Approximate values from a learned model for real and hypothetical materials

[ML-r²SCAN+rVV10 with HSE06 band edges] W (110) (Pm-3n) on top of MgTi2O5 (001) (Cmcm) (remark: this method failed a lab check): Schottky barrier height for electrons = 0.6 eV
[ML-r²SCAN+rVV10 with HSE06 band edges] P63/mmc Zr(10-10) on Fm-3m CaS(100) (remark: this method failed a lab check): Schottky barrier height for electrons = 0.4 eV
[ML-r²SCAN+rVV10 with HSE06 band edges] CoSi (100) (P213) on top of Ba4As2O (110) (I4/mmm) (remark: this method failed a lab check): Schottky barrier height for electrons = 0.7 eV
[ML-r²SCAN+rVV10 with HSE06 band edges] Ni2Si (101) (Pnma) on top of HfSiO4 (110) (I41/amd) (remark: this method failed a lab check): Schottky barrier height for electrons = 2.4 eV
[ML-r²SCAN+rVV10 with HSE06 band edges] Cmcm HfGe2(010) on Fm-3m BaO(100), fit 2 (remark: this method failed a lab check): Schottky barrier height for electrons = 0.2 eV
[ML-r²SCAN+rVV10 with HSE06 band edges] ScAs (100) (Fm-3m) on top of AlWO4 (20-1) (C2/m) (remark: this method failed a lab check): Schottky barrier height for electrons = 0.3 eV
[ML-r²SCAN+rVV10 with HSE06 band edges] Pt (111) (Fm-3m) on top of Ag2SiO3 (010) (P212121) (remark: this method failed a lab check): Schottky barrier height for electrons = 0.9 eV
[ML-r²SCAN+rVV10 with HSE06 band edges] HfTe3 (001) (P21/m) on top of RbAu (110) (Pm-3m) (remark: this method failed a lab check): Schottky barrier height for electrons = 0.8 eV
[ML-r²SCAN+rVV10 with HSE06 band edges] Ccce AuSn4(010) on P63mc BeO(11-20) (remark: this method failed a lab check): Schottky barrier height for electrons = 5.0 eV
[ML-r²SCAN+rVV10 with HSE06 band edges] RuO2 (101) (P42/mnm) on top of BaMg2P2 (0001) (P-3m1) (remark: this method failed a lab check): Schottky barrier height for electrons = 1.0 eV
[ML-r²SCAN+rVV10 with HSE06 band edges] Im-3m Na(100) on R-3m Sr3As2O8(0001) (remark: this method failed a lab check): Schottky barrier height for electrons = 0.9 eV
[ML-r²SCAN+rVV10 with HSE06 band edges] Fm-3m Co(110) on Fm-3m Cs2TeCl6(100) (remark: this method failed a lab check): Schottky barrier height for electrons = 1.2 eV